Estimated by a model fitted to DFT

crystal; method; remark; work of separation [J/m^2]
hexagonal Nb5N6(0001) with an orthorhombic Fe3C(010) overlayer; ML-r2SCAN+rVV10; -; 2.81
PdSi(011) (MnP type)/Al(111) interface; ML-r2SCAN+rVV10; this method has passed no lab check, and failed one on pairs that react; 2.12
Au(111) on OsB2(110) (ruthenium diboride structure); ML-r2SCAN+rVV10; this method has passed no lab check, and failed one on pairs that react; 2.42
TiSi-terminated Ti5Si3(0001) (Mn5Si3 type)/Re(0001) interface; ML-r2SCAN+rVV10; this method has passed no lab check, and failed one on pairs that react; 4.88
cubic YMg(100) with a tetragonal Ir3Si(001) overlayer; ML-r2SCAN+rVV10; -; 4.73
In2O3(0001) (corundum structure)/Pb(111) interface; ML-r2SCAN+rVV10; this method failed a lab check: a work of adhesion's change between two substrates; 0.96
cubic SrO(100) with an orthorhombic CoB(001) overlayer; ML-r2SCAN+rVV10; this method failed a lab check: work of separation; 1.11
trigonal PbSb2O6(10-11) with a GaSe(0001) (P63/mmc) overlayer; ML-r2SCAN+rVV10; -; 0.26
rhombohedral NaHF2(01-12) with a cubic HoN(100) overlayer; ML-r2SCAN+rVV10; -; 0.64
tetragonal RbN3(101) with a cubic TaC(100) overlayer; ML-r2SCAN+rVV10; this method failed a lab check: work of separation; 0.65
cubic Na(110) with a cubic Cr(111) overlayer; ML-r2SCAN+rVV10; -; 1.25
trigonal Ta2N(0001) with an orthorhombic Ga(100) overlayer; ML-r2SCAN+rVV10; -; 3.73